Machine-learning estimates, not calculations

When the Na-on-Al substitution and Ge at a site normally held by Al side by side in α-Al2O3 is calculated with estimated HSE06, the neutral-state association energy is 5.57 eV. We ran ML-HSE06 on the W interstitial [+1] in HfO2 (P21/c) (monoclinic) and found that its migration energy is 3.17 eV.